Surrogate-model predictions

Crystal & Space group & Case & Theory & Remark & Result \\
\hline
hexagonal La2O3 & P-3m1 & Hf on La's site next to P on La's site & ML-estimated hybrid DFT (HSE06) & shallow levels aren't counted & (+1/+3) transition level above the valence band 3.73 eV \\
zinc-blende SiGe & F-43m & C on Si's site next to interstitial Li, an ordered alloy & ML-predicted hybrid DFT (HSE06) & shallow levels aren't counted & (-1/+1) transition level above the valence band 1.09 eV \\
gallium antimonide-I & - & Zr_Ga–H_i pair & ML-estimated hybrid DFT (HSE06) & shallow levels aren't counted & (0/+2) transition level above the valence band 0.1 eV \\
4H-silicon carbide & P63mc & B_Si–Sn_C pair & estimated hybrid DFT (HSE06) & shallow levels aren't counted & (-1/0) acceptor level above the valence band 1.56 eV \\
monoclinic zirconia & P21/c & Ba_Zr–C_O pair & surrogate hybrid DFT (HSE06) & shallow levels aren't counted & (+4/+6) transition level above the valence band 0.6 eV \\
2H-MoS2 & P63/mmc & Cl on S's site next to F on S's site & ML-hybrid DFT (HSE06) & shallow levels aren't counted & (-1/0) acceptor level above the valence band 1.39 eV \\
monoclinic hafnium oxide & - & Co_i–Na_i pair & ML-predicted hybrid DFT (HSE06) & shallow levels aren't counted & (+1/+2) double donor level above the valence band 3.88 eV \\
HZO & Pc & C_Zr–Re_Hf pair, modeled as an ordered alloy & ML-estimated hybrid DFT (HSE06) & shallow levels aren't counted & (-1/0) acceptor level above the valence band 4.1 eV \\
alpha-quartz SiO2 & P3221 & Te on O's site next to interstitial F & surrogate hybrid DFT (HSE06) & shallow levels aren't counted & (+1/+2) double donor level above the valence band 0.52 eV \\
θ-Al2O3 & C2/m & Cd on Al's site next to a vacancy of O & ML-hybrid DFT (HSE06) & shallow levels aren't counted & (-1/+1) transition level above the valence band 3.55 eV \\
zinc blende ZnS & - & Ni_Zn–O_S pair & ML-hybrid DFT (HSE06) & shallow levels aren't counted & (-1/0) acceptor level above the valence band 2.22 eV \\
bixbyite indium oxide & Ia-3 & Cd_In–In_O pair & estimated hybrid DFT (HSE06) & shallow levels aren't counted & (+2/+4) transition level above the valence band 1.62 eV \\
diamond cubic silicon & - & Mn_i–O_i pair & ML-predicted hybrid DFT (HSE06) & shallow levels aren't counted & (+1/+2) double donor level above the valence band 0.2 eV \\
2H-tungsten disulfide & - & P_W–W_S pair & surrogate hybrid DFT (HSE06) & shallow levels aren't counted & (-1/0) acceptor level above the valence band 0.2 eV \\
hafnon (hafnium silicate) & - & Fe_Si–F_i pair & surrogate hybrid DFT (HSE06) & shallow levels aren't counted & (-3/-2) triple acceptor level above the valence band 5.07 eV \\
anatase titanium dioxide & I41/amd & Y_Ti–Co_i pair & surrogate hybrid DFT (HSE06) & shallow levels aren't counted & (+1/+2) double donor level above the valence band 1.52 eV \\
beta-Ga2O3 & C2/m & Fe on Ga's site next to Si on Ga's site & ML-hybrid DFT (HSE06) & shallow levels aren't counted & (0/+1) donor level above the valence band 3.34 eV \\
diamond-cubic Ge & Fd-3m & Al on Ge's site next to interstitial N & ML-hybrid DFT (HSE06) & shallow levels aren't counted & (-1/0) acceptor level above the valence band 0.72 eV \\
CuAu-type As2GaIn & - & Fe_In–Lu_In pair, modeled as an ordered alloy & ML-estimated hybrid DFT (HSE06) & shallow levels aren't counted & (-1/0) acceptor level above the valence band 0.4 eV \\
cubic BAs & F-43m & Re on B's site next to interstitial F & estimated hybrid DFT (HSE06) & shallow levels aren't counted & (0/+1) donor level above the valence band 0.96 eV \\
wurtzite gallium nitride & - & Cu_Ga–Mn_i pair & ML-estimated hybrid DFT (HSE06) & shallow levels aren't counted & (+1/+2) double donor level above the valence band 0.16 eV \\
zinc-blende ZnSe & F-43m & As on Zn's site next to Be on Zn's site & surrogate hybrid DFT (HSE06) & shallow levels aren't counted & (-1/0) acceptor level above the valence band 1.71 eV \\
zinc blende aluminum arsenide & F-43m & As_Al–V_As pair & ML-hybrid DFT (HSE06) & shallow levels aren't counted & (-2/-1) double acceptor level above the valence band 2.08 eV \\
BN & F-43m & Cu on B's site next to Ta on B's site & surrogate hybrid DFT (HSE06) & shallow levels aren't counted & (0/+1) donor level above the valence band 1.85 eV \\